* cobalt(10-10) contact to monolayer phosphorene: ML-r2SCAN+rVV10 unrelaxed separation energy per unit area 3.82 J m-2